Estimates, from a fitted model

Columns: ML-estimated band gap E_g [electron volts]; ML-estimated thermal conductivity [W/mK]; ML-estimated Debye temperature θ_D [K]
As₀.₀₄Bi₀.₉₆F₃ (#165), 4.35, 0.95, 250
Rb2Ge0.8Sn0.2Se3, 2.09, 0.56, 150
Tl2ReBr6, 1.87, 0.55, 110
cesium sodium vanadium bromide (Cs₂NaVBr₆), 2.18, 0.61, 140
PbS₀.₉O₀.₁, 0.63, 1.44, 180
Ge₀.₈₈Hf₀.₀₀₁₈Zr₀.₀₀₃₂B₀.₁Te (#160), 0.76, 1.08, 200
KFeZn₂Br₂O₃ (#155), 3.14, 2.46, 220
CrBr₂.₄I₀.₆, 1.39, 1.10, 160